- Ca2O6VY (#12): ML-r2SCAN+U predicted minimum direct energy gap 2.16 eV
- NiPd3Sn4Sr2 (#115): ML-r2SCAN meta-GGA ratio of absorption cross-section to particle volume for a small sphere suspended in water at wavelengths of 400 to 700 nm 34.1 μm²/μm³